Properties predicted by machine learning:

| Compound | Symmetry | System | Theory | Result |
|---|---|---|---|---|
| Au₂ZrAl | Fm3̄m, No. 225 | (110) surface | ML-RPBE | adsorption energy of H by RPBE -0.2 eV |
| Pd₁₅Ge₄ | P4/mmm, No. 123 | (001) surface | ML-DFT (r2SCAN) | adsorption energy of NH3 by r2SCAN -0.8 eV |
| Mg₃Rh₂Co | Fd3̄m, No. 227 | (111) surface | ML-RPBE | adsorption energy of OH by RPBE -1.2 eV |
| ZnRuGeO₄ | Pnma, No. 62 | (121) surface | ML-RPBE | adsorption energy of H by RPBE -0.8 eV |